At the ML-r2SCAN, quasi-harmonic to first order level, AgB2BeCa7O20 (P-42c, No. 112) shows a mean linear thermal expansion at 300 K by r2SCAN of 11.8 10⁻⁶/K. At the ML-r2SCAN+rVV10 with HSE06 band edges level, hexagonal MoS2 (0001) covered by hexagonal YGa2 (11-20) (remark: this method failed a lab check) shows an electron barrier of 0.45 eV. According to ML-r2SCAN+rVV10 with HSE06 band edges, Co (0001) deposited on BaO-terminated BaSnO3 (001) has an electron barrier of -0.41 eV. At the ML-r2SCAN level, the strontium silver nickel germanide Sr2Ag4NiGe3 (P-4m2, No. 115) shows an estimated band gap of 0.00 eV.